These calculated values have been blurred a little, so none is exact

| formula | space group | case | functional | result |
|---|---|---|---|---|
| β-Si3N4 | P63/m | nearest-neighbor pair of a Hf_Si substitution and Al replacing a Si atom | approximate HSE06 | binding energy for all-neutral constituents 0.27 eV |
| bulk 2H-MoS2 | - | substitutional F on the S site next to Ti substituting for Mo | approximate HSE06 | binding energy at E_F = the valence band's top 0.95 eV |